Compound; Symmetry; Case; Theory; Remark; Result
La₂S₃ (001); I4₁/amd; -; ML-r2SCAN+rVV10; -; ionization potential (IP) 5.56 eV
Li₃Sb(100)/PbS(100); -; -; ML-r2SCAN+rVV10 with HSE06 band edges; -; valence band offset (Li₃Sb relative to PbS) 1.05 eV
BaGa₂SiSe₆; P1; substitutional nickel impurity at the gallium site; ML-DD-RSH-CAM; further charges may be stable; E(+/0) - E_VBM 0.12 eV
NbPdGe; P6̄2m; -; ML-r2SCAN meta-GGA; -; room-temperature resistivity 142 micro-ohm cm
Sc₂Pt₂In (112̄0); R3; -; ML-r2SCAN meta-GGA; -; E_surf 1.44 J/m^2
MgSiAsP; Cc; O on P's site, in the growth that favours it most; ML-r2SCAN with HSE06 band edges; further charges may be stable; energy of defect formation with the Fermi level at the gap centre 2.21 eV
SrPdCd; Pnma; (100) surface; ML-r2SCAN meta-GGA; -; vacuum work function 2.42 eV
ScTaO4; Pbcn; interstitial O; ML-r2SCAN with HSE06 band edges; further charges may be stable; E(0/-) - E_VBM 2.70 eV
P63mc BeO(10-10) on Fm-3m PbS(100), fit 2; -; -; ML-r2SCAN+rVV10 with HSE06 band edges; -; valence band offset (BeO relative to PbS) -3.79 eV
Hf₂PTe₂; R3̄m; -; ML-r2SCAN meta-GGA; -; shear modulus μ 22.6 GPa
ordered Rb₀.₅Na₀.₅OsO₄; C2/m; -; ML-HSE06 hybrid DFT; -; ε_∞ 2.71
a-GaSiSe (atomic ratio Ga:Si:Se = 7:5:88); -; -; ML-r2SCAN+D3; a learned potential made the glass; formation energy -0.09 eV/atom